Wherever a method is named below, the value is a machine-learned estimate of what it would give, not a calculation or measurement. Some random noise has been added.

Within the ML-HSE06 approximation, the binding energy E_b for neutral defects (energy cost of separating the pair) for the antimony–palladium complex (Sb_{Ge}–Pd_{i}) in zinc-blende Si0.5Ge0.5 (an ordered alloy) takes the value 0.6 eV.
The ML-HSE06 prediction for the complex binding energy (> 0 is attractive) for neutral defects of a complex of substitutional P and the Mo interstitial in silicon is about 0.6 eV.
For O at an interstitial site trapped by a single Be3V defect in diamond cubic silicon (remark: all defects neutral), the ML-HSE06 interstitial-to-cluster binding energy is 2.9 eV.
For the O<sub>i</sub>–Nb<sub>Ge</sub> center in Ge, ML-HSE06 gives the binding energy (positive if they attract) (between neutral defects) as 2.2 eV.
Property: binding energy (positive if they attract) (between neutral defects); system: a complex of a vanadium atom occupying a silicon lattice site and the ruthenium interstitial in zincblende SiGe (No. 216, compositionally ordered alloy); ML-HSE06 value: about 1.54 eV.
